| Formula | Space group | Case | Functional | Remark | Result |
|---|---|---|---|---|---|
| VCu5SbO10 | P6_3mc | (10-10)-oriented surface, from the bulk band edges | ML-HSE06 hybrid DFT | - | VBM depth below vacuum 7.57 eV |
| largely disordered Ti3Ni on amorphous ZrO2 with 4.5 O/nm² between them | - | - | ML-r2SCAN meta-GGA | a learned potential made the glass | ideal work of separation with unrelaxed surfaces 4.27 J/m2 |
| junction between In0.0625Al0.75Ga0.1875As and In0.375Ga0.625As0.6875Sb0.3125 on a (001) GaSb substrate | - | - | ML-HSE06 + SOC | this method failed a lab check | CBM of the second layer relative to the first layer -0.58 eV |
| ScCo deposited on 3C-SiC (110) | - | - | ML-r²SCAN with HSE06 band edges | this method failed a lab check | barrier height ΦBn 0.37 eV |
| Sr5Sb6Pd15Se4 | P-62m | - | ML-r2SCAN meta-GGA | - | shear modulus μ 25.9 GPa |
| WC-type ZrTe (11-20)/cubic C (110) stack | - | - | ML-r²SCAN+rVV10 | this method failed a lab check | interfacial work of separation 2.92 J/m2 |
| K2MnF5 | C2/c | - | ML-r²SCAN+U | - | electron effective mass m* 19.7 mₑ |
| SiSbOF7 | P1 | - | ML-r²SCAN+rVV10 | - | formation energy -2.79 eV/atom |